Q: What does ML-r2SCAN give for Zn5SrO6 (C2/m)?
A: The F_vib(100 K) is 48 meV per atom.

Q: What does ML-r2SCAN+rVV10 give for Cd3Cs7Cl13 (I4/mcm)?
A: The F_vib(100 K) is 8 meV per atom.

Task: estimate the ML-r2SCAN result for YMn3Te6 (P-1).
Answer: F_vib(100 K) 12 meV per atom

Task: estimate the ML-r2SCAN+rVV10 result for BiTlAu2Se4 (P1).
Answer: F_vib(100 K) 7 meV per atom

Q: What does ML-r2SCAN+U give for Ti2Cr2O7 (P1)?
A: The F_vib(100 K) is 75 meV per atom.

Task: estimate the ML-r2SCAN result for GaCsSe2 (I-4m2).
Answer: F_vib(100 K) 14 meV per atom

Q: What does ML-r2SCAN give for MgSrO2 (Pnma)?
A: The F_vib(100 K) is 57 meV per atom.

Task: estimate the ML-r2SCAN result for ordered Sr0.5Ca0.5GaBO3F2 (P63/m).
Answer: F_vib(100 K) 79 meV per atom

Task: estimate the ML-r2SCAN result for NaBF4 (Pnma).
Answer: F_vib(100 K) 75 meV per atom

Q: What does ML-r2SCAN give for AlNi4Th (F-43m)?
A: The F_vib(100 K) is 27 meV per atom.

Q: What does ML-r2SCAN give for InCuF5 (C2/c)?
A: The F_vib(100 K) is 46 meV per atom.

Q: What does ML-r2SCAN give for CrZn2O3 (Cmc21)?
A: The F_vib(100 K) is 58 meV per atom.

Task: estimate the ML-r2SCAN result for ZrMg6Te8 (Fm-3m).
Answer: F_vib(100 K) 18 meV per atom

Task: estimate the ML-r2SCAN result for Co2Mn3LaBa2Ge (Pm).
Answer: F_vib(100 K) 16 meV per atom

Q: What does ML-r2SCAN give for LaSc3B4O12 (R32)?
A: The F_vib(100 K) is 96 meV per atom.

Task: estimate the ML-r2SCAN+U result for BiCuCoSbO7 (I4).
Answer: F_vib(100 K) 62 meV per atom